Machine-learning estimates, not calculations

SrMg<sub>2</sub>As<sub>2</sub>(0001) on a GaP(111)A substrate; estimated r²SCAN+rVV10; work of separation (WoS): 1.1 J m⁻²
InTaO<sub>4</sub>(010) on an YFeO<sub>3</sub>(110) substrate; estimated r²SCAN+rVV10; work of separation (WoS): 1.9 J m⁻²
R-3m KLaO2(0001) on R-3m CsICl2(11-20); estimated r²SCAN+rVV10; work of separation (WoS): 0.5 J m⁻²
Li(110) on a LaN(100) substrate; estimated r²SCAN+rVV10 (remark: this method failed a lab check: work of separation); work of separation (WoS): 0.9 J m⁻²
Ta<sub>2</sub>N(10-10) on a CaMg<sub>2</sub>Bi<sub>2</sub>(0001) substrate; estimated r²SCAN+rVV10 (remark: this method failed a lab check: work of separation); work of separation (WoS): 2 J m⁻²
Fm-3m LaN(100) on Fm-3m NaCl(110); estimated r²SCAN+rVV10; work of separation (WoS): 0.4 J m⁻²
SeO<sub>2</sub>(100) on an AlPO<sub>4</sub>(0001) substrate; estimated r²SCAN+rVV10; work of separation (WoS): 1.1 J m⁻²
R-3m PdCoO2(0001) on Cmcm SrSn(010); estimated r²SCAN+rVV10; work of separation (WoS): 3.1 J m⁻²
MgTiO<sub>3</sub>(01-12) on a tetragonal HfO<sub>2</sub>(100) substrate; estimated r²SCAN+rVV10; work of separation (WoS): 2.1 J m⁻²
Pm-3m LuMg(100) on Im-3m Fe(100); estimated r²SCAN+rVV10; work of separation (WoS): 3.3 J m⁻²
ScAl<sub>3</sub>(111) on a VTc(100) substrate; estimated r²SCAN+rVV10; work of separation (WoS): 4.4 J m⁻²
Ni<sub>3</sub>C(11-23) on a RbNdS<sub>2</sub>(10-14) substrate; estimated r²SCAN+rVV10 (remark: this method failed a lab check: work of separation); work of separation (WoS): 1.3 J m⁻²
P42/mnm GeO2(100) on P42/mnm TiO2(110); estimated r²SCAN+rVV10; work of separation (WoS): 0.4 J m⁻²
ZrS(001) on a CaSe(100) substrate; estimated r²SCAN+rVV10 (remark: this method failed a lab check: work of separation); work of separation (WoS): 0.4 J m⁻²
Ca(111) on a NbAs(001) substrate; estimated r²SCAN+rVV10; work of separation (WoS): 2.4 J m⁻²
PtGe(011) on a Cu<sub>3</sub>Sn(001) substrate; estimated r²SCAN+rVV10; work of separation (WoS): 1.7 J m⁻²